{"formula": "strontium stannate (SrSnO3)", "sg": "Pm-3m", "case": "(210) slab, from the bulk band edges", "xc": "ML-HSE06 hybrid DFT", "VBM depth below vacuum [eV]": 5.90}